According to ML-r2SCAN and HSE06, orthorhombic Na3Nd(CO3)3 [Ama2] has a maximum longitudinal piezoelectric coefficient e33* of 0.24 C/m2.

At the ML-r2SCAN+rVV10 level, bct In(001) on top of cubic LuMg(111), lattice match 2 shows a V_CPD of 1.08 eV.

At the ML-DFT-r2SCAN level, BaGaCu18Sn8Au [C2/m] shows a maximum plasma energy ħω_p of 5.17 eV.

At the ML-DFT-r2SCAN level, tetragonal Mg3Sc2La [P4/mmm] (remark: probably metallic, and in good metals electrons carry most of the heat) shows a minimal lattice thermal conductivity (k_min) of 0.636 W m⁻¹ K⁻¹.

At the ML-DFT-r2SCAN level, HfCuIrRh2Au6 [P4/mmm] shows an optical reflectivity R at 450 nm of 55.2 %.

According to ML-DFT-r2SCAN, monoclinic Mo2Rh8Zn [C2/m] has a lowest Drude plasma frequency of 3.03 eV.

According to ML-DFT-r2SCAN, tetragonal YV2B2 [I4/mmm] (remark: probably metallic, and in good metals electrons carry most of the heat) has a minimal lattice thermal conductivity (k_min) of 1.55 W m⁻¹ K⁻¹.

According to ML-r2SCAN+rVV10 and r2SCAN, orthorhombic CsGaSiS4 [P212121] has a maximum longitudinal piezoelectric voltage coefficient g33* of 21 mV m/N.